Rough figures, taken from calculations and perturbed at random

HfZrO4 in Pc, N on O's site next to Y on Zr's site, an ordered alloy by approximate hybrid DFT (HSE06) => binding energy (> 0 is attractive) for N_O⁴⁺ + Y_Zr⁻ ⇌ (N_O-Y_Zr)³⁺ 1.17 eV
wurtzite gallium(III) nitride, Ga_i–Fe_Ga by approximate hybrid DFT (HSE06) (remark: Fe_Ga–Ga_i(+1) has rearranged away from the named sites) => binding energy (> 0 is attractive) for neutral defects 3.65 eV
4H-SiC in P63mc, Si on C's site next to a vacancy of C by approximate hybrid DFT (HSE06) (remark: Si_C–v_C can rearrange into a lower defect) => binding energy (> 0 is attractive) for Si_C⁰ + Vac_C⁺ ⇌ (Si_C-Vac_C)⁺ 1.19 eV
β-gallium(III) oxide in C2/m, monoclinic, Ti_Ga–S_O by approximate hybrid DFT (HSE06) => binding energy (> 0 is attractive) for E_F at midgap -0.35 eV
m-zirconium dioxide, O_i–Ta_Zr by approximate hybrid DFT (HSE06) (remark: Ta_Zr–O_i(-2) is lower with its parts further apart) => binding energy (> 0 is attractive) for Ta_Zr⁰ + O_i²⁻ ⇌ (Ta_Zr-O_i)²⁻ 0.25 eV
monoclinic hafnia in P2_1/c, monoclinic, Si_Hf–Ba_Hf by approximate hybrid DFT (HSE06) (remark: some electrons of Si_Hf(-2) may be the host's own) => binding energy (> 0 is attractive) for E_F at the CBM -0.25 eV
β-silicon nitride in P6_3/m, hexagonal, C_Si–C_N by approximate hybrid DFT (HSE06) => (+/0) thermodynamic transition level above the valence band edge 0.91 eV
θ-aluminum oxide, migration of the zirconium interstitial, q=+4 by approximate DFT (r2SCAN) (remark: r2SCAN's barrier changed by +0.51 eV from the smaller supercell to the larger, so it may not be converged in the cell's size; In r2SCAN a form with the displaced host atom further from the guest, or the host further rearranged, lies up to 0.3 eV below the lowest compact form) => ΔE_m ([0 1 0] direction) 2.09 eV
wurtzite aluminum nitride, O_N–O_N by approximate hybrid DFT (HSE06) => binding energy (> 0 is attractive) for O_N⁻ + O_N⁺ ⇌ (O_N-O_N)⁰ 0.81 eV
CaF2 in Fm-3m, Zr migration by the interstitial mechanism, fluorite-type, charge +2, unpaired electrons: 2 by approximate hybrid DFT (HSE06) (remark: r2SCAN's barrier changed by -0.58 eV from the smaller supercell to the larger, so it may not be converged in the cell's size; The lowest form's or the saddle's largest moves, in the smaller cell and then in HSE06, add up to over 0.8 Å, so HSE06's value is less sure) => migration barrier in all three dimensions 3.25 eV
cubic diamond (carbon), N_C–Mg_C by approximate hybrid DFT (HSE06) => binding energy (> 0 is attractive) for Mg_C²⁻ + N_C⁺ ⇌ (Mg_C-N_C)⁻ 4.91 eV
rutile TiO2 in P42/mnm, Ga on Ti's site next to a vacancy of O by approximate hybrid DFT (HSE06) (remark: sensitive to the host's soft mode) => binding energy (> 0 is attractive) for E_F at midgap 0.47 eV